Approximate values: calculated results with some random noise added.

As for vacancy-mediated Zr diffusion on the Ta sublattice in bcc tantalum, the barrier to long-range migration in three dimensions with approximate r2SCAN comes out at 1.6 eV.
For Zn migration by the interstitial mechanism in Ge (Fd-3m, diamond-cubic, charge +2), the barrier to long-range migration in three dimensions at the approximate HSE06 level of theory is 0.4 eV.
Question: For Mn diffusing interstitially in corundum alumina (q = +3, unpaired electrons: 2) (remark: If the spin changes on the way, to 4 unpaired electrons, the barrier in r2SCAN could be as low as 2.45 eV; In HSE06 the form with 4 unpaired electrons is 0.11 eV lower, and its own barrier is 2.27 eV), what is the barrier to long-range migration in three dimensions in approximate r2SCAN? Answer: about 3.30 eV.
Applied to vacancy-mediated N diffusion on the O sublattice in monoclinic zirconia (q = +1), approximate HSE06 gives the (1 0 0) in-plane migration barrier as 1.82 eV.
Based on approximate r2SCAN, the barrier to long-range migration in three dimensions for Cl diffusing interstitially in rhombohedral lithium tantalate (q = +1) is estimated at 1.4 eV.
Result for Mg diffusing interstitially in hexagonal boron nitride (q = +2), approximate HSE06 level, (0 0 1) in-plane migration barrier: 0.99 eV.
The approximate r2SCAN data give the barrier to long-range migration in three dimensions for Mn diffusing interstitially in zinc blende gallium antimonide (q = +1, unpaired electrons: 4) as about 0.25 eV.
[approximate r2SCAN] The barrier to long-range migration in three dimensions for vacancy-mediated N diffusion on the O sublattice in zircon-type ZrSiO₄ (q = -1) (remark: At the highest saddle the closed shell isn't the lowest electronic state) is about 3.8 eV.
For C migration by the interstitial mechanism in ZnTe (F-43m, zinc-blende, charge 0), the approximate HSE06 barrier to long-range migration in three dimensions is 0.4 eV.
